Estimates, from a fitted model

For each compound: ML-estimated volume per atom [Å³ per atom]; ML-estimated Debye temperature [K]; ML-estimated temperature of fusion [K]
Ge5H3BrCl2O2 | 19.84 193 497
Li2AgAs | 16.04 300 1123
HoNi4Cu | 13.52 369 1572
KCaF3 | 16.75 419 1409
K2C2O3N9.4P0.6H8 | 10.84 304 492
P2SO7 | 13.21 333 531
orthorhombic SrY2S4 (Pnma, No. 62) | 24.2 317 1927
MnPd3Ni2 | 13.62 328 1565
Zr3S | 19.81 289 1921
C14H8S3O2 | 11.54 250 508
cubic Rb2BaI4 (Fd-3m, No. 227) | 49.1 107 867
Fe2MoP4 | 13.18 591 1556
KP0.99Sb0.01HO3F | 13.92 321 750
Ge2LaLi7Nb3Si | 16.98 370 1343
trigonal Li2BaSe2 (P-3m1, No. 164) | 24.4 274 1553
triclinic CH7O2N6PF5 (P-1, No. 2) | 10.38 267 295
Y12C6I17 | 30.5 162 1240
KLiPrTaO5 | 13.81 381 1754
Ca8V2H9N3O25 | 11.19 402 925
K2Hg3Ge2O8 | 16.28 216 1023
TbMnSb | 22.6 255 1668
Ba2CeIrO6 | 15.01 323 2067
MnH6C2SeO6 | 10.04 332 590
Sr4Si2O7F2 | 14.51 448 2069
Nd8CrClO13 | 15.47 386 2342
Ba4RuO6 | 17.21 291 1792
Dy2CrPO7 | 11.77 485 2156
Na16H18Br4O4 | 14.88 308 734
Lu3Pd4 | 19.26 212 1613
Ti0.6Mg0.4N | 10.12 733 2264
Ir3Se2ClO11 | 14.33 263 936
Sr2Li4Mg2Ge5O16 | 12.10 476 1462